At the ML-r²SCAN+rVV10 level, monolayer HfS2 on a CoSi2(111) electrode shows an unrelaxed interfacial cleavage energy of 0.40 J m-2.
According to ML-r²SCAN+rVV10, monolayer WSSe (Se side down) on a Tl(0001) electrode has an unrelaxed interfacial cleavage energy of 0.41 J m-2.
According to ML-r²SCAN+rVV10, monolayer antimonene on a PtTe electrode has an unrelaxed interfacial cleavage energy of 0.39 J m-2.
At the ML-r²SCAN+rVV10 level, monolayer MoSe2 on a TiN(110) electrode shows an unrelaxed interfacial cleavage energy of 1.19 J m-2.